Throughout this document, values are a machine-learned model's estimates of what the named functional would produce, not calculations or measurements. Some random noise has been added.

For a system consisting of an extra Mo atom between lattice sites at an interface site in the NbB2/Si(110) stack (remark: an idealized interface), the surrogate r2SCAN segregation energy is -1.4 eV.
[surrogate HSE06] The cumulative binding energy for the Mg3SeV cluster in germanium (remark: all defects neutral) is 5.0 eV.
At the surrogate HSE06 level, the incremental interstitial binding energy for an interstitial F atom bound to a complex of one vacancy and four Be on adjoining lattice sites in Si (Fd-3m) (remark: all defects neutral) is about 3.5 eV.
The short answer is that the surrogate r2SCAN work of separation (relaxed separated slabs minus the joined interface, per unit area, with the impurity on its preferred side) for the Ir(111)/baddeleyite-type ZrO2(111) interface after the addition of 8.1e14 H atoms per square centimetre (remark: not checked against measurements) is 0.2 J/m².
In the surrogate r2SCAN description of an extra Mn atom between lattice sites placed at the Mo (bcc)-on-SiGe(001) interface (remark: an idealized interface), the interfacial segregation energy is -2.46 eV.
Result for the Os(0001)/anti-CdI2-type Ta2C(01-12) boundary decorated with 6.6e14 Mn atoms per square centimetre (remark: not checked against measurements), surrogate r2SCAN level, work of separation: 4.2 J/m2.
In surrogate HSE06, the binding energy (cost of moving the two defects far apart, all species neutral) associated with Si containing a single F atom replacing Si and a single Ta atom replacing Si as nearest neighbours is about 2.9 eV.
Checked the surrogate r2SCAN film-substrate work of separation (including relaxation, with the impurity remaining on the surface where it is more stable) for TiAl(101) on Hf-ended orthorhombic perovskite-type SrHfO3(010) with 0.79 ML of H between them (remark: not checked against measurements) and got 0.6 J/m2.
Result for silicon containing an interstitial Ni atom attached to a vacancy whose nearest neighbours include four In, surrogate HSE06 level, incremental binding energy (separate cluster and interstitial minus the combined complex, all neutral): 1.5 eV.
System: one S atom in place of a host O atom next to the P_Zr substitutional defect in monoclinic ZrO2; functional: surrogate HSE06; binding energy (separated minus paired, all defects neutral): about 0.8 eV.
Turning to Al(001) on rock salt-type VN(001) with 9.3 atoms/nm² of O where the two meet (remark: this method has passed no lab check, and failed one on pairs that react), the surrogate r2SCAN+rVV10 separation energy per unit area (after relaxation, impurity kept on the side that minimizes the energy) amounts to 1.2 J/m2.
Property: separation energy per unit area (after relaxation, impurity kept on the side that minimizes the energy); system: the Zr(0001)-on-bixbyite-type Sc2O3(110) interface carrying an amount of Cl equivalent to 0.47 ML (remark: this method failed a lab check: a work of adhesion's change between two substrates); surrogate r2SCAN+rVV10 value: 0.9 J/m2.
What does surrogate r2SCAN give for the work of separation (relaxed, with the impurity staying on whichever surface gives the lower energy) of BaO-ended cubic perovskite-type BaSnO3(001) covered first with 9.8 atoms of F per square nanometre and then with Ru(0001) (remark: not checked against measurements)? 1.2 J/m2.
The surrogate HSE06 data give the neutral complex binding energy for a defect pair in Si with a single Nb interstitial next to substitutional F as 3.2 eV.
The surrogate HSE06 functional places the binding energy for zinc-blende ZnTe with a single F interstitial sitting right next to one Bi atom in place of a host Te atom (remark: all defects neutral) at 1.6 eV.
Applied to a defect pair in La2O3 (P-3m1) with interstitial Ru next to S occupying one O site, surrogate HSE06 gives the defect-pair binding energy (all species neutral, positive for attraction) as 0.2 eV.
For an extra Ag atom between lattice sites at the buried interface of Mo3Ge (A15)-covered Ge(001) (remark: an idealized interface), the interfacial segregation energy (energy at the preferred interface site, taking the semiconductor interior as zero) expected from surrogate r2SCAN is -2.37 eV.
Note that the surrogate HSE06 binding energy for the first-neighbour pair formed by the As_C substitutional defect and a vacancy on the Si sublattice in 3C-SiC (remark: all defects neutral) is 5.2 eV.
